Properties predicted by machine learning (not first-principles results)

We ran an ML model of a dielectric-dependent hybrid + spin-orbit coupling on the junction between LaAl<sub>0.25</sub>Ga<sub>0.75</sub>O<sub>3</sub> and AgTa<sub>0.5</sub>Sb<sub>0.5</sub>O<sub>3</sub> on SrTiO<sub>3</sub>(001) (remark: this method failed a lab check) and found that its electron barrier from the first layer into the second is -1.65 eV.
We ran an ML model of a dielectric-dependent hybrid + spin-orbit coupling on Sr0.5Ca0.5Hf0.25Sn0.75O3/SrHfO3 on NaNbO3(001) (remark: this method failed a lab check) and found that its electron barrier from the first layer into the second is 0.81 eV.
When the junction between PbSnO<sub>3</sub> and BiAlO<sub>3</sub> on KNbO<sub>3</sub>(001) is calculated with an ML model of a dielectric-dependent hybrid + spin-orbit coupling (remark: this method failed a lab check), the electron barrier from the first layer into the second is -0.38 eV.
When the junction between β-(Al<sub>0.125</sub>Ga<sub>0.875</sub>)<sub>2</sub>O<sub>3</sub> and β-Al<sub>0.25</sub>In<sub>0.5</sub>Ga<sub>1.25</sub>O<sub>3</sub> on β-In<sub>0.25</sub>Ga<sub>1.75</sub>O<sub>3</sub>(010) is calculated with an ML model of a dielectric-dependent hybrid + spin-orbit coupling (remark: this method failed a lab check), the electron barrier from the first layer into the second is -0.44 eV.
When the junction between LaScO<sub>3</sub> and PbZrO<sub>3</sub> on KTaO<sub>3</sub>(001) is calculated with an ML model of a dielectric-dependent hybrid + spin-orbit coupling (remark: this method failed a lab check), the electron barrier from the first layer into the second is -2.33 eV.
We ran an ML model of a dielectric-dependent hybrid + spin-orbit coupling on AgNbO3/PbSnO3 on Ca0.5Pb0.5SnO3(001) (remark: this method failed a lab check) and found that its electron barrier from the first layer into the second is 0.68 eV.
We ran an ML model of a dielectric-dependent hybrid + spin-orbit coupling on the junction between K<sub>0.5</sub>Na<sub>0.5</sub>TaO<sub>3</sub> and PbTiO<sub>3</sub> on NdGaO<sub>3</sub>(001) (remark: this method failed a lab check) and found that its electron barrier from the first layer into the second is -0.27 eV.
We ran an ML model of a dielectric-dependent hybrid + spin-orbit coupling on the junction between SrHf<sub>0.25</sub>Ge<sub>0.75</sub>O<sub>3</sub> and Ba<sub>0.5</sub>Sr<sub>0.5</sub>Hf<sub>0.25</sub>Ti<sub>0.75</sub>O<sub>3</sub> on Ba<sub>0.5</sub>Sr<sub>0.5</sub>ZrO<sub>3</sub>(001) (remark: this method failed a lab check) and found that its electron barrier from the first layer into the second is -0.27 eV.